crystal  symmetry  system  functional  remark  result
SrZnS2  P3m1, #156  -  ML-B3LYP  without LO-TO splitting  maximum zone-center phonon frequency (no LO-TO splitting) 325 cm^-1
Fr2TlScBr6  Fm-3m, #225  -  ML-r²SCAN+rVV10  -  electron effective mass m* 3.1 m0
NaHfIn5Te9Se6S2  P3, #143  -  ML-r²SCAN+rVV10  without LO-TO splitting  maximum zone-center phonon frequency (no LO-TO splitting) 349 cm^-1
BaLi5UBeN5  P2/c, #13  temperature: 300  ML-r²SCAN  -  direction-averaged phonon thermal conductivity of the isotopically pure crystal at room temperature from the Boltzmann transport equation with r2SCAN 3.8 W m⁻¹ K⁻¹